Estimates for ideal, clean interfaces

rock-salt NaI(100)/grossite CaAl4O7(100)
functional: estimated r2SCAN+rVV10
work of separation: 0.55 J m⁻²

Pm-3m SrMg(110) on I-4 Ni3P(100)
functional: estimated r2SCAN+rVV10
work of separation: 2.51 J m⁻²